# Neural-network predictions for real and hypothetical materials (not calculations)

When a Ta(Sc) center in orthorhombic scandium(III) molybdate is calculated with ML-r2SCAN with HSE06 band edges (remark: further charges may be stable), the (+1/0) donor level above the valence band is 4.24 eV. We ran ML-r2SCAN+rVV10 with HSE06 band edges on molybdenum disulfide monolayer/niobium diselenide (remark: this method failed a lab check) and found that its ΦBn is 1.42 eV.